crystal & theory & remark & result \\
\hline
Zn0.875Cd0.125Se/Zn0.5625Cd0.1875Mg0.25S0.3125Se0.6875 on Zn0.75Cd0.25Se(001) & ML-HSE06 + spin-orbit coupling & this method failed a lab check & VBM of Zn0.875Cd0.125Se relative to Zn0.5625Cd0.1875Mg0.25S0.3125Se0.6875 0.35 eV \\
interface of GaSb with In0.375Al0.625As0.6875Sb0.3125, pseudomorphic on In0.25Al0.75As(110) & ML-HSE06 + spin-orbit coupling & this method failed a lab check & VBM of GaSb relative to In0.375Al0.625As0.6875Sb0.3125 0.79 eV \\
interface of GaAsP (P fraction 0.5625) with GaAs, pseudomorphic on InP(001) & ML-HSE06 + spin-orbit coupling & this method failed a lab check & VBM of GaAs0.4375P0.5625 relative to GaAs -0.11 eV \\
interface of AlGaP (Al fraction 0.5) with AlGaAs (Al fraction 0.9375), pseudomorphic on GaP(001) & ML-HSE06 + spin-orbit coupling & this method failed a lab check & VBM of Al0.5Ga0.5P relative to Al0.9375Ga0.0625As -0.45 eV \\
Si0.03125Ge0.96875/Si0.34375Ge0.65625 on Ge(110) & ML-HSE06 + spin-orbit coupling & this method failed a lab check & VBM of Si0.03125Ge0.96875 relative to Si0.34375Ge0.65625 0.20 eV \\
interface of InGaAs (In fraction 0.3125) with In0.6875Al0.3125As0.1875P0.8125, pseudomorphic on GaAs(001) & ML-HSE06 + spin-orbit coupling & this method failed a lab check & VBM of In0.3125Ga0.6875As relative to In0.6875Al0.3125As0.1875P0.8125 0.54 eV \\
interface of InAs with CdSe, pseudomorphic on InAs(001) & ML-HSE06 + spin-orbit coupling & this method failed a lab check & VBM of InAs relative to CdSe 0.76 eV \\
interface of GaN with InAlN (In fraction 0.1875), pseudomorphic on Al0.1875Ga0.8125N(0001) & ML-HSE06 + spin-orbit coupling & this method failed a lab check & VBM of GaN relative to In0.1875Al0.8125N 0.31 eV \\